| Crystal | Space group | Case | Method | Remark | Result |
|---|---|---|---|---|---|
| orthorhombic Ir6PtSn5 | Cmmm, #65 | (010) slab | ML-RPBE | - | adsorption energy of H by RPBE -0.59 eV |
| amorphous Bi49La29Ta22 oxide | - | - | ML-r²SCAN with HSE06's shift | a learned potential made the glass; this method failed a lab check | predicted Tauc gap 3.61 eV |
| monoclinic Mn2CrO4 | C2/c, #15 | at 300 K | ML-r²SCAN+U | - | isotopically pure lattice thermal conductivity 18.7 W/(m K) |
| monoclinic Sn2SiO6 | C2/c, #15 | (010) slab | ML-r2SCAN | - | surface energy 0.91 J/m2 |
| SrxPb1−xHfO3 (x = 0.5)–PbHfxSn1−xO3 (x = 0.5) heterointerface on a (001) Ba0.5Pb0.5TiO3 substrate | - | - | an ML model of a dielectric-dependent hybrid + SOC | this method failed a lab check | hole barrier from the first layer into the second 0.28 eV |
| AgHgInTe3 | Cm | Sn on In's site | ML-HSE06 | further charges may be stable | transition level above valence band (+1/0) 0.46 eV |
| triclinic C12H12F6N4Si | P-1, #2 | (1-11) slab | ML-r2SCAN | - | ionization energy 6.27 eV |
| β-(InxGa1−x)2O3 (x = 0.125)–β-Al0.25In0.5Ga1.25O3 heterointerface on a (010) β-In0.25Ga1.75O3 substrate | - | - | an ML model of a dielectric-dependent hybrid + SOC | this method failed a lab check | hole barrier from the first layer into the second -0.15 eV |
| tetragonal MgPd5Te | P4/mmm, #123 | (101) slab | ML-r2SCAN | - | work function 4.38 eV |
| monoclinic Sr2SiO4 | P2_1/c, #14 | (001) slab, from the bulk band edges | ML-r2SCAN | - | ionization energy 4.44 eV |
| Be5Au/Ga2AsP(110) | - | - | ML-r2SCAN | - | interface energy 1.04 J/m² |
| monoclinic Y2IrAgBr | P2_1/m, #11 | (10-1) slab | ML-r2SCAN | - | work function 3.38 eV |